According to ML-r2SCAN+rVV10, Bi6Sn2Zn [No. 162] has a cohesive energy of 2.6 eV/atom.